Machine-learning estimates, not calculations

compound & theory & W_sep [J/m2] \\
\hline
I4/mcm Pt3Ge(211) on P63/mmc Ta2GaC(0001) & ML-estimated r2SCAN+rVV10 & 5.16 \\
film of I4₁/amd CaCrO₄(100) on P2₁/c NdPO₄(001) & ML-estimated r2SCAN+rVV10 & 1.08 \\